Ti2PdPtC in P-1 was studied in ML-r2SCAN, where its interband ε_2 at 3 eV equals 16.9. BiMnTe in P2₁/c, #14 was studied in ML-r2SCAN+rVV10, where its interband ε_2 at 3 eV equals 14.7. Within ML-r2SCAN, Hf₄Pd₃N₈ in Pc, #7 is found to have an interband ε_2 at 3 eV of 8.3. Sr₂IrAgC in P4/mmm, #123 was studied in ML-r2SCAN, where its interband ε_2 at 3 eV equals 7.46. CaSeSi₂ in Cmcm, #63 was studied in ML-r2SCAN, where its interband ε_2 at 3 eV equals 8.9. Sr2Cu5Bi4 in Fmmm was studied in ML-r2SCAN, where its interband ε_2 at 3 eV equals 14.0. Sr₃Ca₃Al₅W in P2, #3 was studied in ML-r2SCAN, where its interband ε_2 at 3 eV equals 8.6. La₄AuTi₂S in P2/m, #10 was studied in ML-r2SCAN, where its interband ε_2 at 3 eV equals 9.1. Sc₄Pd₁₅P in P4/mmm, #123 was studied in ML-r2SCAN, where its interband ε_2 at 3 eV equals 19.3. Within ML-r2SCAN, Sr₃NbRu₂ in P4/mmm, #123 is found to have an interband ε_2 at 3 eV of 9.3. La₂NiGe in P2₁/m, #11 was studied in ML-r2SCAN, where its interband ε_2 at 3 eV equals 12.5. Within ML-r2SCAN, MgSn12Pd3 in Imm2 is found to have an interband ε_2 at 3 eV of 13.0.